# Properties predicted by machine learning for known or invented materials (not calculations)

ML-r2SCAN gives melt-quenched amorphous Ge17As16Te67 (remark: a learned potential made the glass) an ε(0) of 25.0.